Estimates from a network trained on simulations for materials that may not exist (not first-principles results).

When LaNi2Ge in P63/mmc is calculated with ML-r²SCAN, the abs. cross section per particle volume (small sphere in water, 700–1350 nm) is 6.59 μm²/μm³. We ran ML-r²SCAN on Ba4AgGa5Sn in P-6m2 and found that its abs. cross section per particle volume (small sphere in water, 700–1350 nm) is 4.78 μm²/μm³. When Ba2Cd4Sn3Pd in P-4m2 is calculated with ML-r²SCAN, the abs. cross section per particle volume (small sphere in water, 700–1350 nm) is 7.34 μm²/μm³. When Zr2Ti5Rh2Pd in P4/mbm is calculated with ML-r²SCAN, the abs. cross section per particle volume (small sphere in water, 700–1350 nm) is 4.00 μm²/μm³. When LaNiPd in Imma is calculated with ML-r²SCAN, the abs. cross section per particle volume (small sphere in water, 700–1350 nm) is 4.17 μm²/μm³. We ran ML-r²SCAN on MnRh2Ga2Al2 in P4mm and found that its abs. cross section per particle volume (small sphere in water, 700–1350 nm) is 5.99 μm²/μm³. When LaZrCoPt4 in C2/m is calculated with ML-r²SCAN, the abs. cross section per particle volume (small sphere in water, 700–1350 nm) is 4.23 μm²/μm³. We ran ML-r²SCAN on Sc2NiTi in Pmm2 and found that its abs. cross section per particle volume (small sphere in water, 700–1350 nm) is 5.51 μm²/μm³.